Estimated by a model fitted to DFT

CsCl-type HoRh(110)/hexagonal Zr₅Al₃C(10-10)
functional: estimated r2SCAN+rVV10
work of separation: 3.08 J/m²

P63/mmc PdTe(10-10) on Fm-3m ZrC(100)
functional: estimated r2SCAN+rVV10
work of separation: 1.25 J/m²

tetragonal NbP(001)/inverse perovskite Ti₃InN(100)
functional: estimated r2SCAN+rVV10
work of separation: 3.73 J/m²

cubic ZrN(100)/cubic RbH(100)
functional: estimated r2SCAN+rVV10
remark: this method failed a lab check: work of separation
work of separation: 0.74 J/m²

hexagonal WC(10-11)/rhombohedral SmSI(0001)
functional: estimated r2SCAN+rVV10
remark: this method failed a lab check: work of separation
work of separation: 0.75 J/m²

Al(111) on top of VC(001)
functional: estimated r2SCAN+rVV10
remark: this method has passed no lab check, and failed one on pairs that react
work of separation: 1.79 J/m²

I4/mcm Zr2Ni(110) on R-3m PtTe(0001)
functional: estimated r2SCAN+rVV10
work of separation: 2.4 J/m²

orthorhombic PtSi(100)/wurtzite CuI(10-10)
functional: estimated r2SCAN+rVV10
remark: this method failed a lab check: work of separation
work of separation: 0.89 J/m²

AlB2-type ThNi₂(10-10)/cubic BaTe(100)
functional: estimated r2SCAN+rVV10
remark: this method failed a lab check: work of separation
work of separation: 1.22 J/m²

orthorhombic PtGe₂(110)/cubic TiC(100)
functional: estimated r2SCAN+rVV10
work of separation: 1.44 J/m²

cubic LaMg(110)/δ-TaNi₃(001)
functional: estimated r2SCAN+rVV10
work of separation: 3.38 J/m²

P6/mmm YSi2(11-20) on R-3m RbErS2(0001)
functional: estimated r2SCAN+rVV10
remark: this method failed a lab check: work of separation
work of separation: 0.32 J/m²

cubic LiZn(111)/wurtzite-stannite Cu₂MgSiS₄(010)
functional: estimated r2SCAN+rVV10
remark: this method failed a lab check: work of separation
work of separation: 0.75 J/m²

Pm-3m SmRh(110) on R-3m MoB2(10-14)
functional: estimated r2SCAN+rVV10
work of separation: 3.08 J/m²

Fd-3m Pd13Te3(111) on Pm-3m PdCu3(111)
functional: estimated r2SCAN+rVV10
work of separation: 2.89 J/m²

Cmcm CaAg(001) on Pnma Sb2S3(100)
functional: estimated r2SCAN+rVV10
remark: this method failed a lab check: work of separation
work of separation: 1.33 J/m²